{"formula": "Pd(001)–4H-structured SiC(10−10) interface", "xc": "ML-r²SCAN+rVV10 with HSE06 band edges", "electron barrier [eV]": 1.95}
{"formula": "Ta(110)–LiNbO3(11−20) interface", "xc": "ML-r²SCAN+rVV10 with HSE06 band edges", "electron barrier [eV]": 0.77}
{"formula": "Pt(111) on LaOBr(001) (matlockite structure)", "xc": "ML-r²SCAN+rVV10 with HSE06 band edges", "electron barrier [eV]": 2.29}
{"formula": "Tl(0001)–BeAl2O4(100) interface", "xc": "ML-r²SCAN+rVV10 with HSE06 band edges", "electron barrier [eV]": 4.76}
{"formula": "Rh(001)–MgAl2O4(001) interface", "xc": "ML-r²SCAN+rVV10 with HSE06 band edges", "electron barrier [eV]": 3.58}
{"formula": "K(110)–LiF(110) interface", "xc": "ML-r²SCAN+rVV10 with HSE06 band edges", "electron barrier [eV]": 4.01}
{"formula": "Hf(0001)–K-terminated KMgF3(001) interface", "xc": "ML-r²SCAN+rVV10 with HSE06 band edges", "electron barrier [eV]": 2.93}
{"formula": "Cu(001) on MgAl2O4(001) (spinel structure)", "xc": "ML-r²SCAN+rVV10 with HSE06 band edges", "electron barrier [eV]": 3.08}
{"formula": "Co(0001)–rutile-structured TiO2(101) interface", "xc": "ML-r²SCAN+rVV10 with HSE06 band edges", "electron barrier [eV]": 0.54}
{"formula": "CuPd(110)–KMgF3(110) interface", "xc": "ML-r²SCAN+rVV10 with HSE06 band edges", "electron barrier [eV]": 3.88}
{"formula": "V(110)–HfSiO4(101) interface", "xc": "ML-r²SCAN+rVV10 with HSE06 band edges", "electron barrier [eV]": 2.61}
{"formula": "Al3Sc(111) on ScPO4(100) (zircon structure)", "xc": "ML-r²SCAN+rVV10 with HSE06 band edges", "electron barrier [eV]": 1.71}
{"formula": "Ca(111)–La2SiO5(−101) interface", "xc": "ML-r²SCAN+rVV10 with HSE06 band edges", "electron barrier [eV]": 1.33}
{"formula": "W(110)–Sr-terminated SrSnO3(010) interface", "xc": "ML-r²SCAN+rVV10 with HSE06 band edges", "electron barrier [eV]": -0.17}
{"formula": "Pb(111)–CeO2(110) interface", "xc": "ML-r²SCAN+rVV10 with HSE06 band edges", "electron barrier [eV]": 0.94}
{"formula": "Cd(0001)–BeAl2O4(101) interface", "xc": "ML-r²SCAN+rVV10 with HSE06 band edges", "electron barrier [eV]": 4.30}
{"formula": "Al3Sc(111)–ZrO2-terminated BaZrO3(001) interface", "xc": "ML-r²SCAN+rVV10 with HSE06 band edges", "electron barrier [eV]": 1.02}
{"formula": "Fe(110)–LaOCl(001) interface", "xc": "ML-r²SCAN+rVV10 with HSE06 band edges", "electron barrier [eV]": 1.55}
{"formula": "CuZn(110) on KTaO3(110) (cubic perovskite structure)", "xc": "ML-r²SCAN+rVV10 with HSE06 band edges", "electron barrier [eV]": -0.34}
{"formula": "Fe(110)–LaPO4(001) interface", "xc": "ML-r²SCAN+rVV10 with HSE06 band edges", "electron barrier [eV]": 2.96}
{"formula": "TiAl(101) on YVO4(100) (zircon structure)", "xc": "ML-r²SCAN+rVV10 with HSE06 band edges", "electron barrier [eV]": 0.28}
{"formula": "Ta(110)–WO3(001) interface", "xc": "ML-r²SCAN+rVV10 with HSE06 band edges", "electron barrier [eV]": -0.04}
{"formula": "Ta(110)–Nb2O5(110) interface", "xc": "ML-r²SCAN+rVV10 with HSE06 band edges", "electron barrier [eV]": 0.22}
{"formula": "Sb(0001) on ZnF2(110) (rutile structure)", "xc": "ML-r²SCAN+rVV10 with HSE06 band edges", "electron barrier [eV]": 0.85}
{"formula": "Cu3Au(111)–tetragonal zirconia-structured ZrO2(001) interface", "xc": "ML-r²SCAN+rVV10 with HSE06 band edges", "electron barrier [eV]": 1.23}
{"formula": "Os(0001)–YF3(001) interface", "xc": "ML-r²SCAN+rVV10 with HSE06 band edges", "electron barrier [eV]": 4.53}
{"formula": "Nb(110)–YAlO3(010) interface", "xc": "ML-r²SCAN+rVV10 with HSE06 band edges", "electron barrier [eV]": 3.40}
{"formula": "CuPd(110)–LaAlO3(10−10) interface", "xc": "ML-r²SCAN+rVV10 with HSE06 band edges", "electron barrier [eV]": 2.28}
{"formula": "Mo(110)–Ta2O5(110) interface", "xc": "ML-r²SCAN+rVV10 with HSE06 band edges", "electron barrier [eV]": 0.97}
{"formula": "Ag(001)–KMgF3(110) interface", "xc": "ML-r²SCAN+rVV10 with HSE06 band edges", "electron barrier [eV]": 3.33}
{"formula": "Pt3Sn(111)–CaTiO3(001) interface", "xc": "ML-r²SCAN+rVV10 with HSE06 band edges", "electron barrier [eV]": 0.63}
{"formula": "Tl(0001) on TeO2(101) (paratellurite structure)", "xc": "ML-r²SCAN+rVV10 with HSE06 band edges", "electron barrier [eV]": 1.29}